Machine-learning estimates, not calculations

Compound; Space group; Case; Functional; Remark; Result
cubic BAs; F-43m; interstitial Cr diffusion, zinc-blende, charge state +1; ML-estimated hybrid DFT (HSE06); -; migration barrier 1.92 eV
2H-WSe2; -; Cu_W–N_i pair; ML-hybrid DFT (HSE06); shallow levels aren't counted; (+/0) donor level above the valence band 0.04 eV